Crystal	Theory	Contact potential difference (CPD) [eV]
C2/m CuAl(11-2)/P63/mmc Ti(0001)	ML-r²SCAN+rVV10	-0.30